At the ML-r2SCAN+rVV10 with HSE06 band edges level, the Sb(01$\bar{1}$2)–ML MoSSe (Se side down) interface (remark: this method failed a lab check) shows an electron injection barrier of 0.71 eV.